ML estimates (not calculations)

Q: What does ML-r²SCAN give for NaAg2SnF7 (P3)?
A: The thin-film piezo coefficient e31f (max.) is 0.359 C m⁻².

Task: estimate the ML-r²SCAN result for Ca4Sb2S (I-42d).
Answer: thin-film piezo coefficient e31f (max.) 0.47 C m⁻²

Q: What does ML-r2SCAN+rVV10 and r2SCAN give for zinc gallium telluride (P-42m)?
A: The thin-film piezo coefficient e31f (max.) is 0.094 C m⁻².

Q: What does ML-r²SCAN give for Co4TiSe8 (F-43m)?
A: The thin-film piezo coefficient e31f (max.) is 0.121 C m⁻².